AuZn(111) on top of hexagonal CuI(0001)A
functional: ML-r2SCAN+rVV10
remark: this method failed a lab check
interface separation energy: 1.0 J/m2

AlP(100) on top of MgH$_{2}$(110), lattice match 3
functional: ML-r2SCAN+rVV10
remark: this method failed a lab check
interface separation energy: 1.3 J/m2

Pd(100) on top of Ru(0001)
functional: ML-r2SCAN+rVV10
remark: this method failed a lab check
interface separation energy: 4.8 J/m2

orthorhombic perovskite BaTiO$_{3}$(100) on top of NaScO$_{2}$(10$\bar{1}$4), lattice match 2
functional: ML-r2SCAN+rVV10
remark: this method failed a lab check
interface separation energy: 1.9 J/m2

RbH(100) on top of CaSb$_{2}$O$_{6}$(10$\bar{1}$1), lattice match 3
functional: ML-r2SCAN+rVV10
remark: this method failed a lab check
interface separation energy: 0.8 J/m2

Ag$_{3}$PO$_{4}$(110) on top of NbIr$_{3}$(110)
functional: ML-r2SCAN+rVV10
remark: this method failed a lab check
interface separation energy: 2.9 J/m2

Nb$_{4}$AlC$_{3}$(0001) on top of PbBr$_{2}$(100)
functional: ML-r2SCAN+rVV10
remark: this method failed a lab check
interface separation energy: 1.7 J/m2

TiN(100) on top of Au$_{2}$B(010) [Pnnm]
functional: ML-r2SCAN+rVV10
remark: this method failed a lab check
interface separation energy: 1.4 J/m2

V(100) on top of CaTiO$_{3}$(001)
functional: ML-r2SCAN+rVV10
remark: this method failed a lab check
interface separation energy: 2.4 J/m2

Sm$_{2}$O$_{2}$Te(101) on top of GaP(111)A, lattice match 3
functional: ML-r2SCAN+rVV10
remark: this method failed a lab check
interface separation energy: 1.1 J/m2

BaSe(100) on top of rhombohedral Al$_{2}$O$_{3}$(0001)
functional: ML-r2SCAN+rVV10
remark: this method failed a lab check
interface separation energy: 1.2 J/m2

SrMg(111) on top of Ni$_{2}$Ge(101)
functional: ML-r2SCAN+rVV10
remark: this method failed a lab check
interface separation energy: 2.4 J/m2

PtSi(100) on top of ZrSi$_{2}$(001)
functional: ML-r2SCAN+rVV10
remark: this method failed a lab check
interface separation energy: 2.8 J/m2

I4/mmm TaNi2(110) on R-3 BiI3(01-12)
functional: ML-r2SCAN+rVV10
remark: this method failed a lab check
interface separation energy: 1.5 J/m2

Sc$_{2}$O$_{2}$S(0001) on top of trigonal SiO$_{2}$(10$\bar{1}$0)
functional: ML-r2SCAN+rVV10
remark: this method failed a lab check
interface separation energy: 2.6 J/m2

ScPtSb(110) on top of Cu$_{2}$ZnGeSe$_{4}$(101)
functional: ML-r2SCAN+rVV10
remark: this method failed a lab check
interface separation energy: 1.4 J/m2

R3m RbIO3(11-20) on Fm-3m ZrO2(110)
functional: ML-r2SCAN+rVV10
remark: this method failed a lab check
interface separation energy: 1.0 J/m2

Fm-3m GeTe(100) on P21/m V2O5(001), fit 2
functional: ML-r2SCAN+rVV10
remark: this method failed a lab check
interface separation energy: 0.7 J/m2

BaZrO$_{3}$(110) on top of InPS$_{4}$(100)
functional: ML-r2SCAN+rVV10
remark: this method failed a lab check
interface separation energy: 0.7 J/m2

Zr$_{3}$AlN(001) on top of KErTe$_{2}$(10$\bar{1}$4)
functional: ML-r2SCAN+rVV10
remark: this method failed a lab check
interface separation energy: 1.2 J/m2

CdSiAs$_{2}$(110) on top of MoO$_{3}$(100)
functional: ML-r2SCAN+rVV10
remark: this method failed a lab check
interface separation energy: 0.5 J/m2

CsAuCl$_{3}$(112) on top of Cu(100), lattice match 3
functional: ML-r2SCAN+rVV10
remark: this method failed a lab check
interface separation energy: 1.4 J/m2

Pm-3m RuAl(111) on F-43m ZnS(100)
functional: ML-r2SCAN+rVV10
remark: this method failed a lab check
interface separation energy: 2.6 J/m2

PrMg$_{2}$(100) on top of GaSb(110)
functional: ML-r2SCAN+rVV10
remark: this method failed a lab check
interface separation energy: 1.8 J/m2

BaTiSi$_{3}$O$_{9}$(0001) on top of zinc-blende BN(110)
functional: ML-r2SCAN+rVV10
remark: this method failed a lab check
interface separation energy: 1.5 J/m2

TiO$_{2}$(101) [I4$_{1}$/amd] on top of hexagonal Si$_{3}$N$_{4}$(0001)
functional: ML-r2SCAN+rVV10
remark: this method failed a lab check
interface separation energy: 2.4 J/m2

Ag(100) on top of K$_{2}$Se(110)
functional: ML-r2SCAN+rVV10
remark: this method failed a lab check
interface separation energy: 0.6 J/m2

TaSb$_{2}$(20$\bar{1}$) on top of Fe$_{3}$Al(110)
functional: ML-r2SCAN+rVV10
remark: this method failed a lab check
interface separation energy: 2.4 J/m2

LaN(100) on top of tetragonal GeO$_{2}$(100)
functional: ML-r2SCAN+rVV10
remark: this method failed a lab check
interface separation energy: 0.8 J/m2

I41md NbP(001) on Pna21 BeSiN2(010)
functional: ML-r2SCAN+rVV10
remark: this method failed a lab check
interface separation energy: 3.1 J/m2

MoSe$_{2}$(0001) on top of MgGeAs$_{2}$(110)
functional: ML-r2SCAN+rVV10
remark: this method failed a lab check
interface separation energy: 0.3 J/m2

cubic GaN(110) on top of monoclinic HfZrO$_{4}$(001) [ferroelectric hafnia (100)]
functional: ML-r2SCAN+rVV10
remark: this method failed a lab check
interface separation energy: 2.4 J/m2